crystal & space group & system & theory & remark & result \\
\hline
Pd(001) coating on TiN(110) & - & - & ML-r²SCAN+rVV10 & this method failed a lab check & separation work 3.56 J m⁻² \\
Pr8Te4Se7S & Amm2 & - & ML-r²SCAN and r²SCAN+rVV10 & - & ε(0) 20.4 \\
AlN(10$\bar{1}$0)/AlInAs$_{2}$(100) [zincblende (110)] junction & - & - & ML-r²SCAN+rVV10 with HSE06 band edges & - & VBO (film relative to the substrate) -2.19 eV \\
ThTa2CuSi3Ni6 & R-3m & - & ML-PBEsol + spin-orbit coupling & - & intrinsic resistivity at 300 K 59 uOhm cm \\
amorphous Bi64La21Sb15 oxide & - & - & ML-r²SCAN+rVV10 & a learned potential made the glass & mass density ρ$_{m}$ 7.46 g/cm^3 \\
HfRh gate on a-ZrO$_{2}$ & - & - & ML-r²SCAN & a learned potential made the glass & W$_{sep}$ (unrelaxed) 3.61 J m⁻² \\
MnFeO$_{3}$ & C2/c & point defect $\mathrm{V_{Mn}}^{0}$, Mn-rich & ML-r²SCAN+U & - & formation energy E$_{f}$ 5.00 eV \\
H$_{2}$Te$_{2}$O$_{3}$F$_{4}$ & Fdd2 & - & ML-r²SCAN+rVV10 & - & electron band mass 2.36 m0 \\
TaVGaB4Mo & P312 & - & ML-r²SCAN & - & estimated VBM–CBM gap 0.00 eV \\
MnAl2Se3S & P1 & - & ML-r²SCAN & without LO-TO splitting & ω$_{max}$(Γ) 411 1/cm \\
Ba$_{6}$NiIn$_{2}$ & P2$_{1}$/c & - & ML-r²SCAN & - & plasma frequency 1.26 eV \\
Si$_{0.625}$Ge$_{0.3125}$Sn$_{0.0625}$/Ge$_{0.5625}$Si$_{0.4375}$ heterojunction (substrate: GaAs(110)) & - & - & ML-HSE06 + spin-orbit coupling & this method failed a lab check & CBO (second layer relative to the first layer) 0.08 eV \\
KTa$_{3}$O$_{8}$ & P2$_{1}$/m & - & ML-HSE & - & formation enthalpy -2.86 eV atom⁻¹ \\
Po$_{3}$Ge & Cmcm & - & ML-r²SCAN & - & shear modulus μ 10.1 GPa \\
amorphous SiO$_{2}$/HfO$_{2}$ gate stack with 75% Y–25% V oxide dipole layer & - & - & ML-r²SCAN & a learned potential made the glass; this method failed a lab check; the HfO2 is largely crystalline & V$_{th}$ shift -0.314 V \\
Sr$_{2}$Pr$_{3}$Tl$_{15}$ & P$\bar{4}$m2 & - & ML-r²SCAN & - & bulk modulus K 42.7 GPa \\
EuCu$_{4}$As$_{2}$ & R$\bar{3}$m & (11$\bar{2}$0) facet & ML-r²SCAN & - & adsorption energy of CH$_{3}$ calculated with the r²SCAN functional 0.42 eV \\
SrNiGeIn$_{2}$ & I4mm & - & ML-r²SCAN & - & plasma frequency 4.72 eV \\
BaLaSmCuO$_{5}$ & C2/m & (103) facet & ML-r²SCAN+rVV10 & - & surface energy 1.22 J m⁻² \\
KNbO$_{3}$/NaNb$_{0.5}$Ta$_{0.5}$O$_{3}$ heterojunction (substrate: Ba$_{0.5}$Pb$_{0.5}$Zr$_{0.5}$Sn$_{0.5}$O$_{3}$(001)) & - & - & an ML model of a dielectric-dependent hybrid + spin-orbit coupling & this method failed a lab check & CBO (second layer relative to the first layer) 0.38 eV \\
CuZn(110) on Al2O3(01−12) (corundum structure) & - & - & ML-r²SCAN+rVV10 with HSE06 band edges & - & barrier height Φ$_{Bn}$ 4.01 eV \\
Mg$_{2}$Cu/InGaAs$_{2}$(001) contact & - & - & ML-r²SCAN with HSE06 band edges & this method failed a lab check & barrier height Φ$_{Bn}$ -0.27 eV \\
Re & P6$_{3}$/mmc & dilute Si impurity & ML-r²SCAN & - & heat of solution ΔH$_{sol}$ from the pure element 0.02 eV \\
amorphous aluminum magnesium hafnium tantalum oxide (Mg/(Al+Mg+Hf+Ta) = 0.18, Hf/(Al+Mg+Hf+Ta) = 0.11, Ta/(Al+Mg+Hf+Ta) = 0.09) & - & - & ML-r²SCAN & a learned potential made the glass & static relative permittivity ε$_{r}$ 11.1 \\